Within ML-r²SCAN+rVV10, Mg2HgZn2Se5 (I-4m2) (at a temperature of 300 K) is found to have a 90% thermal conductivity accumulation frequency of 115 cm^-1.